The numbers that follow are not calculations or measurements: all are machine-learned estimates of what the specified method would give. Some random noise has been added.

Next is a defect pair in SiGe with W at an interstitial site next to the Li interstitial, where ML-HSE06 puts the association energy (energy released on pairing, with all species neutral) at 1.1 eV.
We consider SiGe, ordered as zinc blende (the real alloy is random) with a single Co atom replacing Si sitting right next to an extra Nb atom between lattice sites (remark: all defects neutral), for which the ML-HSE06 defect-pair binding energy is about 2.41 eV.
Density functional theory with ML-HSE06 puts the pair binding energy (neutral charge states, negative if unbound) for a complex of Co occupying one Ge site and substitutional W on the Ge site at nearest-neighbour separation in SiGe, ordered as zinc blende (the real alloy is random) at 0.57 eV.
Turning to a monovacancy with four P substituted in its first shell in silicon after capturing interstitial Ni, the ML-HSE06 trapping energy (energy released when the neutral cluster binds one more neutral interstitial) amounts to about 3.1 eV.
The predicted pair dissociation energy (energy needed to split the neutral pair into isolated neutral defects) for the Ta_i defect immediately neighbouring the Zr_i defect in silicon, using ML-HSE06, is 1.35 eV.
This section concerns the nearest-neighbour configuration of Co at an interstitial site and one vanadium atom in place of a host Si atom in SiGe, ordered as zinc blende (the real alloy is random) (remark: all defects neutral), whose defect-pair binding energy in ML-HSE06 is about 1.0 eV.
In the case of H at an interstitial site held at a single B2V defect in Ge, the sequential binding energy (energy with which the preformed neutral cluster holds one further neutral interstitial) from ML-HSE06 is 2.94 eV.
